Surrogate-model predictions

With ML-estimated r2SCAN+rVV10, we obtain for hexagonal Ti2AlN(0001)/hexagonal ZnS(0001)A (remark: this method failed a lab check: work of separation) a work of separation of 2.21 J/m².

Calculations on orthorhombic ScGe(111)/cubic PrHg(100) with ML-estimated r2SCAN+rVV10 yield a work of separation of 1.93 J/m².

Calculations on monoclinic GdTaO4(010)/rhombohedral RbTmS2(0001) with ML-estimated r2SCAN+rVV10 yield a work of separation of 0.29 J/m².

Calculations on Pnma Pt2Ge3(201) on Pm-3m AuZn(100) with ML-estimated r2SCAN+rVV10 yield a work of separation of 2.15 J/m².

Calculations on tetragonal Nb21S8(110)/rhombohedral RbHoSe2(10-14) with ML-estimated r2SCAN+rVV10 (remark: this method failed a lab check: work of separation) yield a work of separation of 1.41 J/m².

Calculations on hexagonal Li3N(11-20)/monoclinic HfO2(111) with ML-estimated r2SCAN+rVV10 yield a work of separation of 2.22 J/m².

Calculations on cubic La(100)/cubic TbZn(100) with ML-estimated r2SCAN+rVV10 yield a work of separation of 2.2 J/m².

Calculations on P-421m BaS3(100) on Pm-3m SrZrO3(100) with ML-estimated r2SCAN+rVV10 yield a work of separation of 0.76 J/m².

Calculations on orthorhombic WTe2(001)/hexagonal Be(10-11) with ML-estimated r2SCAN+rVV10 yield a work of separation of 0.3 J/m².

Calculations on Pm-3m ScRh3(111) on P6/mmm TiB2(0001) with ML-estimated r2SCAN+rVV10 yield a work of separation of 5.65 J/m².

With ML-estimated r2SCAN+rVV10, we obtain for orthorhombic NiB(010)/tetragonal Ba2ZrO4(001) (remark: this method failed a lab check: work of separation) a work of separation of 0.88 J/m².

Calculations on cubic Au(110)/orthorhombic ScAlO3(001) with ML-estimated r2SCAN+rVV10 (remark: this method failed a lab check: work of separation) yield a work of separation of 1.01 J/m².

With ML-estimated r2SCAN+rVV10, we obtain for tetragonal MnPt(101)/rhombohedral ZnPtF6(01-12) (remark: this method failed a lab check: work of separation) a work of separation of 1.92 J/m².

Calculations on rhombohedral RbErO2(0001)/hexagonal LiNbO2(0001) with ML-estimated r2SCAN+rVV10 yield a work of separation of 0.69 J/m².

With ML-estimated r2SCAN+rVV10, we obtain for hexagonal CuI(10-10)/tetragonal K2PdCl4(001) a work of separation of 0.2 J/m².

Calculations on tetragonal MoO2(001)/hexagonal Ti2GaN(0001) with ML-estimated r2SCAN+rVV10 yield a work of separation of 4.36 J/m².

Calculations on cubic TmAu(111)/trigonal CaMg2Bi2(0001) with ML-estimated r2SCAN+rVV10 (remark: this method failed a lab check: work of separation) yield a work of separation of 1.81 J/m².

With ML-estimated r2SCAN+rVV10, we obtain for tetragonal MnIr(110)/trigonal Zr5Te6(10-10) a work of separation of 2.59 J/m².

Calculations on hexagonal Ta4AlC3(0001)/cubic LiI(110) with ML-estimated r2SCAN+rVV10 (remark: this method failed a lab check: work of separation) yield a work of separation of 0.79 J/m².

Calculations on Ce(001) on LaGaO3(010) (orthorhombic perovskite structure) with ML-estimated r2SCAN+rVV10 (remark: this method failed a lab check: a work of adhesion's change between two substrates) yield a work of separation of 3.75 J/m².

With ML-estimated r2SCAN+rVV10, we obtain for the Y(0001)–TiO2(101) (rutile structure) interface (remark: this method failed a lab check: a work of adhesion's change between two substrates) a work of separation of 3.13 J/m².

With ML-estimated r2SCAN+rVV10, we obtain for P6/mmm YCu5(0001) on Pm-3m LiTl(111) a work of separation of 2.33 J/m².

With ML-estimated r2SCAN+rVV10, we obtain for cubic TiTc(100)/orthorhombic FeAl3Si2(001) a work of separation of 5.23 J/m².

With ML-estimated r2SCAN+rVV10, we obtain for cubic PdSb2(110)/orthorhombic CaBr2(110) (remark: this method failed a lab check: work of separation) a work of separation of 0.48 J/m².